About these data: all values are estimated by a machine-learned model of the named method and are neither calculated nor measured. Some random noise has been added.

The ML-predicted HSE06 number for the pair binding energy (energy released on pairing) for neutral defects of a F–Pt defect pair (F_As–Pt_i) in cubic boron arsenide (F-43m) is about 4.11 eV.
Our ML-predicted HSE06 estimate of the binding energy (positive if they attract) (between neutral defects) for the As_N–La_Al pair in 2H-AlN is -0.67 eV.
Based on ML-predicted HSE06, the pairing energy (neutral defects, positive if bound) for the Ni interstitial neighboring the Mn interstitial (Niᵢ–Mnᵢ) in tetragonal strontium titanium oxide is estimated at 0.87 eV.
Using ML-predicted HSE06, we find that the binding energy (positive if they attract) (between neutral defects) for Cl on O's site next to interstitial Al in alpha-quartz GeO2 (P3121) is about 0.5 eV.
This section concerns a pair made of Te substituting for O and Cu substituting for Hf in o-HfO2 (Pca21, #29), whose binding energy (positive if they attract) (between neutral defects) in ML-predicted HSE06 is about 4.0 eV.
Using ML-predicted HSE06, we find that the pairing energy for neutral pair from neutral constituents (positive if bound) for a pair made of arsenic-site chlorine and aluminum-site chromium in B3 aluminum arsenide is 0.55 eV.
In this work, the binding energy of the complex for neutral defects (> 0 is attractive) for Fe on N's site next to interstitial Co in Si2N2O (Cmc21) at the ML-predicted HSE06 level is 4.4 eV.
Our ML-predicted HSE06 estimate of the association energy for neutral defects (> 0 is attractive) for the (Se_{C} + Ru_{i}) complex in zinc-blende carborundum is 0.2 eV.
